Machine-learning estimates for real and hypothetical materials:

When Ca2GeAs2 (Cmc21) is calculated with ML-DFT-HSE06, the estimated energy gap is 0.53 eV.
We ran ML-GW (G₀W₀@HSE06) on aluminum oxyhydroxide (No. 87) and found that its estimated energy gap is 9.25 eV.
When K2GeMnCl8 (P2/m) is calculated with ML-DFT-HSE06, the estimated energy gap is 2.27 eV.
We ran ML-HSE06+D3 on Ag6SbAs3 (Ia-3) and found that its estimated energy gap is 0.00 eV.
We ran ML-DFT-HSE06 on Ti$_5$Al$_6$V$_4$O$_{24}$ (No. 5) and found that its estimated energy gap is 1.64 eV.
When Sr$_2$CaP$_2$ (No. 36) is calculated with ML-DFT-HSE06, the estimated energy gap is 2.13 eV.
We ran ML-DFT-HSE06 on Ca$_4$Mg$_2$Mn$_3$Se$_9$ (No. 63) and found that its estimated energy gap is 2.76 eV.
We ran ML-DFT-HSE06 on ordered HgGeSb$_{1.5}$As$_{0.5}$ (No. 5) and found that its estimated energy gap is 0.00 eV.